IrO2/H-terminated diamond(100) contact
functional: ML-DFT-r2SCAN
interfacial energy: 1.32 J m-2

TiN/CdSe(000-1) contact
functional: ML-DFT-r2SCAN
interfacial energy: 1.13 J m-2